Estimated by a model fitted to DFT

[surrogate HSE06] polar orthorhombic HfO2, O on the Hf sublattice next to a single Hf vacancy: complex binding energy, O_Hf(+1) + v_Hf(-4) → O_Hf–v_Hf(-3) = 1.82 eV
[ML-predicted HSE06] wurtzite AlN, 1NN complex of one Fe atom in place of a host Al atom with a single Zr atom replacing Al: binding energy (positive if they attract) (Fe_Al(-1) + Zr_Al(+1) → Fe_Al–Zr_Al(0)) = 0.89 eV
[ML-estimated HSE06] InGaZnO4 [P2/m], nearest-neighbour pair of Al at a site normally held by In and interstitial H, an ordered alloy: binding energy of the complex formed via Al_In(0) + H_i(+1) → Al_In–H_i(+1) = 0.19 eV
[ML-estimated HSE06] α-Al2O3 [R-3c], nearest-neighbor pair of a Cl_O substitution and boron in place of one aluminum atom: binding energy (positive if they attract) (between neutral defects) = 2.55 eV
[ML-estimated HSE06] α-quartz SiO2, Mg on Si's site next to interstitial Cu: pair binding energy (Mg_Si(-2) + Cu_i(-1) → Mg_Si–Cu_i(-3)) = -0.39 eV
[ML-estimated HSE06] β-Ga2O3, nearest-neighbour pair of the H_i defect and B on the Ga sublattice: binding energy for all-neutral constituents = 0.57 eV
[estimated HSE06] wurtzite GaN, nearest-neighbour configuration of an interstitial O atom and I substituting for N: fixed-charge binding energy (q = 0) = 2.43 eV
[ML-estimated HSE06] zinc-blende GaAs [F-43m], complex of an Al atom occupying a Ga site and Cu on the Ga site: binding energy for E_F pinned at mid-gap = 0 eV